Estimates for ideal, clean interfaces

{"compound": "interface between Au(001) and Ti-ended CaTiO3(010) (orthorhombic perovskite type)", "method": "ML-predicted r2SCAN+rVV10", "remark": "this method failed a lab check: a work of adhesion's change between two substrates", "work of separation [J/m²]": 0.86}
{"compound": "GeS(100) (Pnma)/Ca2SnO4(101) (Pbam) interface", "method": "ML-predicted r2SCAN+rVV10", "work of separation [J/m²]": 0.56}
{"compound": "CuGaS2(101) (I-42d)/LaCuO2(01-12) (R-3m) interface", "method": "ML-predicted r2SCAN+rVV10", "work of separation [J/m²]": 1.07}
{"compound": "P21/m Nb2Se3(10-1) on I4/m Nb5Se4(100)", "method": "ML-predicted r2SCAN+rVV10", "work of separation [J/m²]": 0.61}
{"compound": "Mg2Sn(111) (Fm-3m)/ZnO2H2(010) (P212121) interface", "method": "ML-predicted r2SCAN+rVV10", "work of separation [J/m²]": 1.52}
{"compound": "Ba5Sb4(201) (Cmce)/KCl(100) (Fm-3m) interface", "method": "ML-predicted r2SCAN+rVV10", "work of separation [J/m²]": 0.39}
{"compound": "P63/mmc V2AlC(0001) on I4/mmm Mn3Ga(001)", "method": "ML-predicted r2SCAN+rVV10", "work of separation [J/m²]": 4.38}
{"compound": "La(001) on KBr(001) (rock salt structure)", "method": "ML-predicted r2SCAN+rVV10", "remark": "this method failed a lab check: a work of adhesion's change between two substrates", "work of separation [J/m²]": 0.37}
{"compound": "interface between Cd(0001) and YAlO3(100) (orthorhombic perovskite type)", "method": "ML-predicted r2SCAN+rVV10", "remark": "this method failed a lab check: a work of adhesion's change between two substrates", "work of separation [J/m²]": 0.69}
{"compound": "Co(0001) (P63/mmc)/AuSn(10-10) (P63/mmc) interface", "method": "ML-predicted r2SCAN+rVV10", "work of separation [J/m²]": 2.3}
{"compound": "Ti3O(0001) (P-31c)/Pt2B(10-10) (P63/mmc) interface", "method": "ML-predicted r2SCAN+rVV10", "work of separation [J/m²]": 5.58}
{"compound": "RuB2(001) (Pmmn)/BaSiO3(001) (P212121) interface", "method": "ML-predicted r2SCAN+rVV10", "remark": "this method failed a lab check: work of separation", "work of separation [J/m²]": 1.91}
{"compound": "TaMoN(001) (P4/nmm)/CuI(100) (F-43m) interface", "method": "ML-predicted r2SCAN+rVV10", "remark": "this method failed a lab check: work of separation", "work of separation [J/m²]": 0.83}
{"compound": "TaN(100) (Fm-3m)/ThSe2(100) (Pnma) interface", "method": "ML-predicted r2SCAN+rVV10", "remark": "this method failed a lab check: work of separation", "work of separation [J/m²]": 1.31}
{"compound": "LaH2(111) (Fm-3m)/MgBe2N2(0001) (P-3m1) interface", "method": "ML-predicted r2SCAN+rVV10", "remark": "this method failed a lab check: work of separation", "work of separation [J/m²]": 0.63}
{"compound": "BaTiO3(100) (P4mm)/KTbS2(0001) (R-3m) interface", "method": "ML-predicted r2SCAN+rVV10", "work of separation [J/m²]": 0.49}
{"compound": "Ru7B3(11-20) (P63mc)/NbSi2(10-10) (P6222) interface", "method": "ML-predicted r2SCAN+rVV10", "work of separation [J/m²]": 5.51}
{"compound": "P4/nmm TaMoN(001) on I41/amd HfSiO4(110)", "method": "ML-predicted r2SCAN+rVV10", "remark": "this method failed a lab check: work of separation", "work of separation [J/m²]": 1.23}
{"compound": "NbGe2(10-10) (P6222)/Pa(101) (I4/mmm) interface", "method": "ML-predicted r2SCAN+rVV10", "work of separation [J/m²]": 3.53}
{"compound": "Nb3Pt(110) (Pm-3n)/Ar(110) (Fm-3m) interface", "method": "ML-predicted r2SCAN+rVV10", "remark": "this method failed a lab check: work of separation", "work of separation [J/m²]": 0.29}
{"compound": "Pm-3m ZrRh3(111) on Fm-3m KH(100)", "method": "ML-predicted r2SCAN+rVV10", "remark": "this method failed a lab check: work of separation", "work of separation [J/m²]": 1.22}
{"compound": "Mo3Si(100) (Pm-3n)/LaPb3(111) (Pm-3m) interface", "method": "ML-predicted r2SCAN+rVV10", "work of separation [J/m²]": 2.33}
{"compound": "Cs2O(0001) (R-3m)/AlN(0001)A (P63mc) interface", "method": "ML-predicted r2SCAN+rVV10", "work of separation [J/m²]": 0.64}
{"compound": "PdHg(101) (P4/mmm)/RbTbSe2(10-14) (R-3m) interface", "method": "ML-predicted r2SCAN+rVV10", "remark": "this method failed a lab check: work of separation", "work of separation [J/m²]": 0.7}